Estimated by a model fitted to DFT

Pm-3m YZn(111) on P63/mmc MnBi(10-10) was studied in ML-estimated r2SCAN+rVV10, where its work of separation (WoS) equals 2.08 J/m².

tetragonal Hf₂Ge (211) covered by fcc Cu (110) was studied in ML-estimated r2SCAN+rVV10, where its work of separation (WoS) equals 3.27 J/m².

tetragonal La₂O₂Te (101) covered by body-centered cubic Li (110) was studied in ML-estimated r2SCAN+rVV10 (remark: this method failed a lab check: work of separation), where its work of separation (WoS) equals 0.79 J/m².

SiO₂ (100) (P4₁2₁2) covered by cubic NiAl (110) was studied in ML-estimated r2SCAN+rVV10 (remark: this method failed a lab check: work of separation), where its work of separation (WoS) equals 2.15 J/m².

I4/mcm Ta2Ni(211) on P-3m1 HfSe2(0001) was studied in ML-estimated r2SCAN+rVV10 (remark: this method failed a lab check: work of separation), where its work of separation (WoS) equals 1.41 J/m².

monoclinic TaSe₃ (001) covered by pyrite-type PdAs₂ (110) was studied in ML-estimated r2SCAN+rVV10, where its work of separation (WoS) equals 0.67 J/m².

orthorhombic perovskite YScO₃ (001) covered by hexagonal Hf₅Si₃ (101̄1) was studied in ML-estimated r2SCAN+rVV10 (remark: this method failed a lab check: work of separation), where its work of separation (WoS) equals 1.75 J/m².

rhombohedral LiPb (112̄0) covered by tetragonal Nb₅Te₄ (110) was studied in ML-estimated r2SCAN+rVV10, where its work of separation (WoS) equals 0.6 J/m².

Within ML-estimated r2SCAN+rVV10, rhombohedral Sr₂NI (101̄4) covered by hexagonal CdS (101̄0) is found to have a work of separation (WoS) of 0.67 J/m².

Within ML-estimated r2SCAN+rVV10, D8m V₅Si₃ (101) covered by hexagonal Be (0001) is found to have a work of separation (WoS) of 3.3 J/m².

cubic K₂O (111) covered by monoclinic LaNbO₄ (221̄) was studied in ML-estimated r2SCAN+rVV10, where its work of separation (WoS) equals 0.31 J/m².

cubic AuZn (100) covered by orthorhombic WP₂ (010) was studied in ML-estimated r2SCAN+rVV10, where its work of separation (WoS) equals 1.98 J/m².

thortveitite-type Lu₂Si₂O₇ (110) covered by cubic CaF₂ (111) was studied in ML-estimated r2SCAN+rVV10, where its work of separation (WoS) equals 1.26 J/m².

Ca(111) on VC(001) (rock salt structure) was studied in ML-estimated r2SCAN+rVV10 (remark: this method has passed no lab check, and failed one on pairs that react), where its interfacial cleavage energy equals 1.95 J/m².

hexagonal NbAu₂ (112̄0) covered by α-Th (100) was studied in ML-estimated r2SCAN+rVV10, where its work of separation (WoS) equals 3.22 J/m².

hexagonal CuScO₂ (112̄0) covered by hexagonal MoN (101̄0) was studied in ML-estimated r2SCAN+rVV10 (remark: this method failed a lab check: work of separation), where its work of separation (WoS) equals 1.58 J/m².

hexagonal CrSb (101̄0) covered by monoclinic TaAs₂ (201̄) was studied in ML-estimated r2SCAN+rVV10, where its work of separation (WoS) equals 1.41 J/m².

Within ML-estimated r2SCAN+rVV10, hexagonal PbI₂ (0001) [4H polytype] covered by orthorhombic HfTe₅ (010) (remark: this method failed a lab check: work of separation) is found to have a work of separation (WoS) of 0.18 J/m².

orthorhombic Mo₂C (101) covered by orthorhombic Zr₂Se (010) was studied in ML-estimated r2SCAN+rVV10, where its work of separation (WoS) equals 3.84 J/m².

cubic Ca (100) covered by cubic CoSi₂ (111) was studied in ML-estimated r2SCAN+rVV10, where its work of separation (WoS) equals 2.52 J/m².

Within ML-estimated r2SCAN+rVV10, the CoAl (110)/Ca-ended CaTiO₃ (010) interface (remark: this method failed a lab check: a work of adhesion's change between two substrates) is found to have an interfacial cleavage energy of 0.94 J/m².

monoclinic MgV₂O₆ (001) covered by orthorhombic AlGaN₂ (110) [wurtzite (10-10)] was studied in ML-estimated r2SCAN+rVV10, where its work of separation (WoS) equals 1.44 J/m².

Within ML-estimated r2SCAN+rVV10, tetragonal Pt₂Si (100) covered by hexagonal WN (101̄0) is found to have a work of separation (WoS) of 1.07 J/m².

Within ML-estimated r2SCAN+rVV10, P63/m Nb3S4(11-20) on Im-3m Ta(100) is found to have a work of separation (WoS) of 2.55 J/m².

λ-NdBO₃ (101) covered by body-centered cubic Na (110) was studied in ML-estimated r2SCAN+rVV10 (remark: this method failed a lab check: work of separation), where its work of separation (WoS) equals 0.64 J/m².

Within ML-estimated r2SCAN+rVV10, rhombohedral RbTmO₂ (101̄4) covered by TaN (112̄0) (P6̄m2) (remark: this method failed a lab check: work of separation) is found to have a work of separation (WoS) of 1.77 J/m².

Within ML-estimated r2SCAN+rVV10, cubic Ge (100) covered by cubic LuPd (111) (remark: this method failed a lab check: work of separation) is found to have a work of separation (WoS) of 2.65 J/m².

Within ML-estimated r2SCAN+rVV10, orthorhombic RbO (011) covered by D03 LaMg₃ (111) (remark: this method failed a lab check: work of separation) is found to have a work of separation (WoS) of 1.06 J/m².

Within ML-estimated r2SCAN+rVV10, P-31c Ti3O(10-11) on Pm-3m HoTl(110) is found to have a work of separation (WoS) of 2.89 J/m².

tetragonal MnO₂ (110) covered by hexagonal WS₂ (0001) was studied in ML-estimated r2SCAN+rVV10, where its work of separation (WoS) equals 0.41 J/m².

Within ML-estimated r2SCAN+rVV10, hexagonal SrPd₅ (101̄0) covered by tetragonal Ta₃B₂ (111) is found to have a work of separation (WoS) of 5.03 J/m².

Within ML-estimated r2SCAN+rVV10, rhombohedral Ni₃S₂ (101̄1) covered by tetragonal Ni₃P (100) is found to have a work of separation (WoS) of 2.22 J/m².